Mn3Sb2AsAt3Se6 (P1) was studied in ML-hybrid DFT (HSE06), where its estimated band gap equals 1.17 eV.